Predictions of a model fitted to DFT for real and hypothetical materials (not first-principles results)

With ML-r²SCAN, we obtain for a (321) slab of Li<sub>4</sub>Pm<sub>3</sub>Si<sub>2</sub>Sn<sub>9</sub>Sr<sub>4</sub> (space group Fm-3, cubic) a surface energy σ of 0.8 J/m^2. With ML-r2SCAN+rVV10 with HSE06 band edges, we obtain for R-3m Sb(0001) on C2/m MgMoO4(110) (remark: this method failed a lab check) a Schottky barrier to the conduction band of 1.4 eV. With ML-r²SCAN, we obtain for Ba<sub>4</sub>Nb<sub>2</sub>O<sub>9</sub> (space group P-62m, hexagonal) an ε<sub>s</sub> of 19. Calculations on a (023) slab of MgO<sub>5</sub>Sn<sub>2</sub> (space group Cmcm, orthorhombic) (from the bulk band edges) with ML-HSE yield an ionization potential of 8.1 eV. With ML-r2SCAN+rVV10, we obtain for CrS<sub>3</sub>Sb (space group Pnma, orthorhombic) an estimated band-gap energy of 1.1 eV. With ML-r2SCAN+rVV10, we obtain for GeLa<sub>2</sub>Te<sub>4</sub> (space group P-3m1, trigonal) an electron effective mass of 0.5 m0. Calculations on Mg<sub>3</sub>Au/SiO<sub>2</sub> with ML-r²SCAN (remark: a learned potential made the glass; this method failed a lab check) yield a WF_eff of 3.4 eV. With ML-HSE, we obtain for CaSe<sub>2</sub>V (space group R-3m, rhombohedral) an estimated band-gap energy of 2.7 eV. Calculations on Fe replacing Mo in MoSSe (space group R3m, rhombohedral) with ML-r2SCAN+rVV10 with HSE06 band edges (remark: further charges may be stable) yield a (+1/0) donor level above the valence band of 0.2 eV. With an ML model of a learned potential, we obtain for Ge<sub>4</sub>Si<sub>33</sub>Sb<sub>8</sub>Se<sub>55</sub> glass a mass density (ρ) of 3.5 g/cm3. Calculations on the β-Ga<sub>1.25</sub>Al<sub>0.75</sub>O<sub>3</sub>/β-Ga<sub>1.5</sub>In<sub>0.5</sub>O<sub>3</sub> interface on a (−201) β-Al<sub>0.25</sub>In<sub>0.25</sub>Ga<sub>1.5</sub>O<sub>3</sub> substrate with an ML model of a dielectric-dependent hybrid with spin–orbit coupling (remark: this method failed a lab check) yield a valence band lineup (β-Al<sub>0.75</sub>Ga<sub>1.25</sub>O<sub>3</sub> measured from β-In<sub>0.5</sub>Ga<sub>1.5</sub>O<sub>3</sub>) of -0.3 eV. With ML-HSE, we obtain for 49.7SiO<sub>2</sub>·37.3MgO·13Al<sub>2</sub>O<sub>3</sub> glass (remark: a learned potential made the glass) an estimated bandgap energy with band tails included of 5.4 eV. Calculations on Bi<sub>2</sub>O<sub>6</sub>Ra (space group P-31m, trigonal) with ML-r²SCAN yield an ε<sub>s</sub> of 11. With ML-r²SCAN, we obtain for TaN/ZrO<sub>2</sub> (remark: a learned potential made the glass; this method failed a lab check) a WF_eff of 3.8 eV. Calculations on BaP<sub>3</sub>Rb (space group Fmmm, orthorhombic) with ML-r2SCAN+rVV10 yield a hole eff. mass of 1.0 m0. Calculations on a (103) slab of SiTi<sub>2</sub> (space group I4/mcm, tetragonal) with ML-r²SCAN yield a work function Φ of 3.8 eV.